formula & symmetry & method & result \\
\hline
Sr2Zn4Ga2O & I41/a & ML-r2SCAN & plasma frequency 3.39 eV \\
AsS & Fm-3m & ML-r2SCAN, from the Fermi surface & ⟨ħω_p⟩ 8.92 eV \\
vanadium chromium silicide V4Cr3Si & P4/mmm & ML-r2SCAN & plasma frequency 3.52 eV \\
Li8Fe8CuGe2As6P & P1 & ML-r2SCAN & plasma frequency 0.93 eV \\